# Learned estimates of DFT results for possibly hypothetical materials (not first-principles results)

* hexagonal titanium (P6₃/mmc), (0001) surface plane: an ML model of the study of adsorption in HSE06+D4 (starting from r2SCAN's structures) E_ads of CO (HSE06+D4) -3.72 eV
* Cr in Ag at 700 K: ML-r2SCAN grain boundary segregation free energy -0.03 eV
* tetragonal CNTiV (P4/nmm): ML-r2SCAN K0 293 GPa
* orthorhombic potassium tetrafluoroberyllate (Ama2): ML-r2SCAN static εr 5.79